# A fitted model's guesses for possibly hypothetical materials (not first-principles results)

Hg0.6875Cd0.0625Mg0.25S0.875Se0.125/Hg0.125Mg0.875S on GaAs(001) by ML-HSE06 with spin–orbit coupling (remark: this method failed a lab check) → electron barrier from the first layer into the second 1.32 eV
Al$_{0.3125}$Ga$_{0.6875}$Sb–GaSb heterointerface, pseudomorphic on Hg$_{0.25}$Mg$_{0.75}$Se(110) by ML-HSE06 with spin–orbit coupling (remark: this method failed a lab check) → electron barrier from the first layer into the second -0.08 eV
Al$_{0.375}$Ga$_{0.625}$Sb–InAs heterointerface, pseudomorphic on InP(001) by ML-HSE06 with spin–orbit coupling (remark: this method failed a lab check) → electron barrier from the first layer into the second -1.10 eV
Hg$_{0.6875}$Cd$_{0.3125}$S$_{0.0625}$Se$_{0.9375}$–Hg$_{0.5625}$Zn$_{0.4375}$Te heterointerface, pseudomorphic on CdSe$_{0.6875}$Te$_{0.3125}$(001) by ML-HSE06 with spin–orbit coupling (remark: this method failed a lab check) → electron barrier from the first layer into the second 0.86 eV
AlAs$_{0.0625}$P$_{0.9375}$–GaP heterointerface, pseudomorphic on GaAs(001) by ML-HSE06 with spin–orbit coupling (remark: this method failed a lab check) → electron barrier from the first layer into the second 0.32 eV
Al0.375Ga0.625N/In0.1875Al0.5Ga0.3125N on In0.125Ga0.875N(0001) by ML-HSE06 with spin–orbit coupling (remark: this method failed a lab check) → electron barrier from the first layer into the second -0.34 eV
Si0.8125Ge0.1875/Si0.90625Ge0.09375 on Si(110) by ML-HSE06 with spin–orbit coupling (remark: this method failed a lab check) → electron barrier from the first layer into the second -0.02 eV
In$_{0.625}$Al$_{0.1875}$Ga$_{0.1875}$P–In$_{0.375}$Ga$_{0.625}$As$_{0.625}$P$_{0.375}$ heterointerface, pseudomorphic on GaAs(001) by ML-HSE06 with spin–orbit coupling (remark: this method failed a lab check) → electron barrier from the first layer into the second -0.32 eV
Al$_{0.9375}$Ga$_{0.0625}$As–In$_{0.8125}$Al$_{0.1875}$P heterointerface, pseudomorphic on InP(001) by ML-HSE06 with spin–orbit coupling (remark: this method failed a lab check) → electron barrier from the first layer into the second -0.10 eV
Al0.75Ga0.25As0.3125Sb0.6875/InAs on GaAs0.125Sb0.875(001) by ML-HSE06 with spin–orbit coupling (remark: this method failed a lab check) → electron barrier from the first layer into the second -1.25 eV
Ge/In0.5Al0.5As on GaAs(001) by ML-HSE06 with spin–orbit coupling (remark: this method failed a lab check) → electron barrier from the first layer into the second 0.11 eV
InAs$_{0.5625}$P$_{0.4375}$–In$_{0.5}$Al$_{0.125}$Ga$_{0.375}$As$_{0.125}$Sb$_{0.875}$ heterointerface, pseudomorphic on InP(001) by ML-HSE06 with spin–orbit coupling (remark: this method failed a lab check) → electron barrier from the first layer into the second 0.60 eV
In$_{0.0625}$Al$_{0.9375}$P–In$_{0.125}$Al$_{0.875}$As heterointerface, pseudomorphic on GaAs(001) by ML-HSE06 with spin–orbit coupling (remark: this method failed a lab check) → electron barrier from the first layer into the second 0.41 eV
In$_{0.5}$Al$_{0.5}$As–In$_{0.3125}$Al$_{0.6875}$P heterointerface, pseudomorphic on GaAs(001) by ML-HSE06 with spin–orbit coupling (remark: this method failed a lab check) → electron barrier from the first layer into the second -0.13 eV
InP/HgS on GaAs(001) by ML-HSE06 with spin–orbit coupling (remark: this method failed a lab check) → electron barrier from the first layer into the second -1.07 eV
AlSb–In$_{0.0625}$Al$_{0.9375}$Sb heterointerface, pseudomorphic on Al$_{0.8125}$Ga$_{0.1875}$Sb(001) by ML-HSE06 with spin–orbit coupling (remark: this method failed a lab check) → electron barrier from the first layer into the second 0.01 eV
In0.125Al0.875N/In0.9375Ga0.0625N on Al0.75Ga0.25N(0001) by ML-HSE06 with spin–orbit coupling (remark: this method failed a lab check) → electron barrier from the first layer into the second -1.58 eV
Si–Co heterointerface, pseudomorphic on Ge(001) by ML-HSE06 with spin–orbit coupling (remark: this method failed a lab check) → electron barrier from the first layer into the second 0.62 eV
AlAs$_{0.8125}$P$_{0.1875}$–In$_{0.5625}$Al$_{0.4375}$P heterointerface, pseudomorphic on GaP$_{0.25}$Sb$_{0.75}$(001) by ML-HSE06 with spin–orbit coupling (remark: this method failed a lab check) → electron barrier from the first layer into the second 0.17 eV
In$_{0.3125}$Al$_{0.6875}$As–Al$_{0.0625}$Ga$_{0.9375}$Sb heterointerface, pseudomorphic on GaSb(001) by ML-HSE06 with spin–orbit coupling (remark: this method failed a lab check) → electron barrier from the first layer into the second 0.15 eV
CdS$_{0.625}$Se$_{0.375}$–CdS$_{0.375}$Se$_{0.375}$Te$_{0.25}$ heterointerface, pseudomorphic on GaSb(001) by ML-HSE06 with spin–orbit coupling (remark: this method failed a lab check) → electron barrier from the first layer into the second 0.04 eV
In$_{0.625}$Al$_{0.125}$Ga$_{0.25}$As–Zn$_{0.5}$Cd$_{0.5}$S heterointerface, pseudomorphic on InP(001) by ML-HSE06 with spin–orbit coupling (remark: this method failed a lab check) → electron barrier from the first layer into the second 0.28 eV
In$_{0.375}$Al$_{0.625}$P–In$_{0.0625}$Al$_{0.3125}$Ga$_{0.625}$As heterointerface, pseudomorphic on In$_{0.0625}$Ga$_{0.9375}$As(001) by ML-HSE06 with spin–orbit coupling (remark: this method failed a lab check) → electron barrier from the first layer into the second 0.14 eV
In0.5Ga0.5As0.5625Sb0.4375/ZnTe on GaSb(001) by ML-HSE06 with spin–orbit coupling (remark: this method failed a lab check) → electron barrier from the first layer into the second 1.20 eV
In0.375Al0.25Ga0.375N/In0.1875Ga0.8125N on AlN(0001) by ML-HSE06 with spin–orbit coupling (remark: this method failed a lab check) → electron barrier from the first layer into the second 0.15 eV
AlAs0.6875P0.3125/AlAs0.25P0.75 on GaAs(001) by ML-HSE06 with spin–orbit coupling (remark: this method failed a lab check) → electron barrier from the first layer into the second -0.20 eV
Al$_{0.1875}$Ga$_{0.8125}$P–AlAs$_{0.9375}$P$_{0.0625}$ heterointerface, pseudomorphic on Si$_{0.75}$Ge$_{0.25}$(001) by ML-HSE06 with spin–orbit coupling (remark: this method failed a lab check) → electron barrier from the first layer into the second -0.10 eV
In$_{0.875}$Ga$_{0.125}$As–AlSb heterointerface, pseudomorphic on In$_{0.625}$Ga$_{0.375}$As(001) by ML-HSE06 with spin–orbit coupling (remark: this method failed a lab check) → electron barrier from the first layer into the second 1.09 eV
In$_{0.5}$Ga$_{0.5}$P–Al$_{0.625}$Ga$_{0.375}$As heterointerface, pseudomorphic on GaAs(001) by ML-HSE06 with spin–orbit coupling (remark: this method failed a lab check) → electron barrier from the first layer into the second 0.15 eV
AlAs/GaP0.5Sb0.5 on Si(110) by ML-HSE06 with spin–orbit coupling (remark: this method failed a lab check) → electron barrier from the first layer into the second 0.16 eV
In$_{0.25}$Al$_{0.1875}$Ga$_{0.5625}$As–GaAs heterointerface, pseudomorphic on InP(001) by ML-HSE06 with spin–orbit coupling (remark: this method failed a lab check) → electron barrier from the first layer into the second -0.05 eV
GaSb–In$_{0.5625}$Al$_{0.0625}$Ga$_{0.375}$As heterointerface, pseudomorphic on ZnTe(001) by ML-HSE06 with spin–orbit coupling (remark: this method failed a lab check) → electron barrier from the first layer into the second -0.79 eV